Source of all values: a machine-learned model estimating the named method's output, not calculations or measurements. Some random noise has been added.

Here the interfacial segregation energy for Zr (hcp) on Ge(001) with the Al_i defect at the interface (remark: an idealized interface) is given by ML-predicted r2SCAN as -3.3 eV.
When the In_Si substitutional defect at the boundary between Si(001) and a film of Sc5Sn3 (remark: an idealized interface) is treated with ML-predicted r2SCAN, the interfacial segregation energy (energy at the preferred interface site, taking the semiconductor interior as zero) is -1.4 eV.
The ML-predicted r2SCAN functional places the relaxed separation energy per unit area for an overlayer of Cu(111) on tugarinovite-type MoO2(100) with Ti at 0.40 monolayer coverage at the buried interface (remark: not checked against measurements) at 1.7 J/m2.
In the ML-predicted r2SCAN+rVV10 description of Nb(110) bonded to ZrO2(100) (polar orthorhombic hafnia structure) with P at a coverage of 1/3 ML in between (remark: this method failed a lab check: a work of adhesion's change between two substrates), the interfacial work of separation is 2.0 J/m2.
The table lists the ML-predicted r2SCAN work of separation (relaxed separated slabs minus the joined interface, per unit area, with the impurity on its preferred side) for a film of Ag(001) on V2C(110) (ζ-Fe2N structure) with H at a dose of 1.2e15 cm^-2 at the interface (remark: not checked against measurements) as 1.0 J/m².
If you need the separation energy per unit area (after relaxation, impurity kept on the side that minimizes the energy) for the TiN(001)/Ta-ended 211 MAX-type Ta2AlC(0001) stack with N at a dose of 7.2e14 cm^-2 between the layers (remark: not checked against measurements), ML-predicted r2SCAN gives 1.0 J/m2.
For the interface segregation energy for the Al-on-Si substitution at the interface of Si(001) with an overlayer of amorphous Al0.6Si0.4O1.7 (remark: an idealized interface; a learned potential made the glass), the ML-predicted r2SCAN value is -0.70 eV.
